Compound & Symmetry & Functional & Result \\
\hline
PbGe3Se4 & Pmn2_1, No. 31 & ML-HSE06 & birefringence 0.47 \\
Ag6GaSb & P4/mmm, No. 123 & ML-r2SCAN & reflectance at 450 nm 60 % \\